Estimated by a model fitted to DFT

We ran ML-estimated HSE on substitutional La on the Ga site paired with substitutional B on the Ga site in ZB gallium arsenide and found that its binding energy for B(Ga)× + La(Ga)× -> (B(Ga)-La(Ga))× (isolated defects minus complex) is 0.28 eV.
When Sn on Al's site next to Y on Al's site in alpha-Al2O3 (R-3c) is calculated with estimated HSE, the binding energy for Sn(Al)′ + Y(Al)× -> (Sn(Al)-Y(Al))′ (isolated defects minus complex) is 0.31 eV.
We ran surrogate HSE on a Si vacancy defect paired with substitutional Sb on the Si site in zircon-type hafnium silicate and found that its binding energy for Sb(Si)• + Vac(Si)× -> (Sb(Si)-Vac(Si))• (isolated defects minus complex) is 0.5 eV.
When Ga on Si's site next to interstitial Fe in 4H-SiC (P63mc) is calculated with ML-estimated HSE, the binding energy for Ga(Si)′ + Fe(i)•• -> (Ga(Si)-Fe(i))• (isolated defects minus complex) is 1.34 eV.
When a Na interstitial paired with a H interstitial in monoclinic zirconium dioxide (P2_1/c) is calculated with surrogate HSE, the binding energy for H(i)• + Na(i)• -> (H(i)-Na(i))•• (isolated defects minus complex) is -0.04 eV.
We ran ML-HSE on substitutional Ge on the Hf site paired with substitutional Ca on the Zr site in HfZrO4 (HZO) (Pc) (ordered arrangement of the alloy atoms) and found that its binding energy for Ca(Zr)× + Ge(Hf)× -> (Ca(Zr)-Ge(Hf))× (isolated defects minus complex) is 0.82 eV.
We ran ML-HSE on a Li interstitial paired with a substitutional Te dopant in diamond-cubic germanium and found that its binding energy for Te(Ge)•• + Li(i)• -> (Te(Ge)-Li(i))••• (isolated defects minus complex) is -0.56 eV.
When a vanadium interstitial paired with an O interstitial in silicon-I is calculated with ML-estimated HSE, the binding energy for O(i)× + vanadium(i)× -> (O(i)-vanadium(i))× (isolated defects minus complex) is 0.66 eV.
We ran surrogate HSE on substitutional Ti on the Cd site paired with substitutional O on the Te site in zinc-blende cadmium telluride and found that its binding energy for neutral defects (isolated defects minus complex) is 0.31 eV.
We ran surrogate HSE on substitutional La on the Hf site paired with substitutional As on the Hf site in monoclinic hafnia and found that its binding energy for EF = Ev + Eg/2 (isolated defects minus complex) is 0.77 eV.
We ran ML-HSE on Sc on In's site next to Si on In's site in bixbyite In2O3 (Ia-3) and found that its binding energy for EF = Ev + Eg/2 (isolated defects minus complex) is 0.16 eV.
We ran surrogate HSE on a vacancy of Zr next to interstitial Cr in ZrSiO4 (I41/amd) and found that its binding energy for Vac(Zr)′′′′ + Cr(i)•• -> (Vac(Zr)-Cr(i))′′ (isolated defects minus complex) is 4.9 eV.
We ran ML-predicted HSE on a Li interstitial paired with a Li interstitial in monoclinic gallium(III) oxide and found that its binding energy for n-type limit, EF = Ec (isolated defects minus complex) is -0.19 eV.
When substitutional P on the Y site paired with substitutional Ge on the Y site in bixbyite yttria is calculated with ML-predicted HSE, the binding energy for neutral defects (isolated defects minus complex) is 1.56 eV.
We ran surrogate HSE on substitutional Ca on the Al site paired with substitutional As on the N site in wurtzite aluminum nitride (P6_3mc) and found that its binding energy for As(N)••• + Ca(Al)• -> (As(N)-Ca(Al))•••• (isolated defects minus complex) is 2.55 eV.
We ran surrogate HSE on C on O's site next to interstitial Si in alpha-quartz SiO2 (P3221) and found that its binding energy for C(O)• + Si(i)•• -> (C(O)-Si(i))••• (isolated defects minus complex) is 1.57 eV.